Learned estimates of DFT results (not simulated directly)

Calculations on CaMgAu2Al in F222, orthorhombic with ML-r2SCAN meta-GGA yield an estimated band gap of 0.00 eV. Calculations on Ca2LaRuO6 in P-1, triclinic (300 K) with ML-r2SCAN meta-GGA yield an isotopically pure lattice thermal conductivity of 2.65 W/(m K). With ML-r2SCAN+rVV10, we obtain for amorphous (SnO2)0.56(ZrO2)0.32(ZnO)0.12 (remark: a learned potential made the glass) a density of 6.12 g/cm³. Calculations on K2InYO4 in I-4 with ML-r2SCAN meta-GGA yield a hole mass of 4.4 m_e. Calculations on Zn on Ge's site in GeSi3 in P-4m2 with ML-r2SCAN with HSE06 band edges (remark: further charges may be stable) yield a transition level above valence band (0/-1) of 0.10 eV. With ML-r2SCAN meta-GGA, we obtain for Ni3Sn4 on Ge(100) an interface energy of 0.81 J/m². With ML-HSE06 hybrid DFT, we obtain for amorphous SiO2–Al2O3–Ta2O5 (91.3 mol% SiO2, 6.5 mol% Al2O3, 2.2 mol% Ta2O5) (remark: a learned potential made the glass) an estimated gap with tail states of 5.73 eV. Calculations on In migration by the interstitial mechanism in Ta3In in P4/nmm (path: the easiest) with ML-r2SCAN on a learned potential's paths yield a migration barrier of 0.21 eV. With ML-r2SCAN with HSE06's shift, we obtain for amorphous Al0.63Ta0.28Sr0.09O1.26N0.32 (remark: a learned potential made the glass; this method failed a lab check) an estimated Tauc gap of 4.16 eV. Calculations on amorphous SiO2/HfO2 with a mixed-oxide dipole layer (75% Y, 25% Dy) with ML-r2SCAN meta-GGA (remark: a learned potential made the glass; this method failed a lab check; the HfO2 is largely crystalline) yield a threshold shift of -0.390 V. Calculations on amorphous WO3–ZrO2 (82 mol% WO3, 18 mol% ZrO2) with ML-r2SCAN with HSE06's shift (remark: a learned potential made the glass; this method failed a lab check) yield an estimated Tauc gap of 4.07 eV. With ML-HSE06 hybrid DFT, we obtain for MgIn2Se4 in P-42m an electronic permittivity of 5.82. Calculations on the SrTiO3(100)/SrSiF6(11-20) [R-3m] heterojunction with ML-r2SCAN+rVV10 with HSE06 band edges yield a valence offset (film less substrate) of 3.45 eV. With ML-PBE0, we obtain for Eu2GdB9O18 in Ibam, orthorhombic a static dielectric constant of 8.3. Calculations on VPd3 on InP(100) with ML-r2SCAN with HSE06 band edges (remark: this method failed a lab check) yield an electron barrier of 0.41 eV. With ML-r2SCAN+rVV10, we obtain for R-3m CdCN2(01-12) on P-3m1 CaMg2Sb2(0001) (remark: this method failed a lab check) a work of separation of 0.84 J/m².